Estimates for ideal, clean interfaces

R3̄m RbTmS₂(0001)/F4̄3m CdS(111)A interface; surrogate r²SCAN+rVV10; work of separation W_sep: 0.3 J/m2
Fm-3m TiC(100) on Pnnm RuSb2(010); surrogate r²SCAN+rVV10 (remark: this method failed a lab check: work of separation); work of separation W_sep: 1.3 J/m2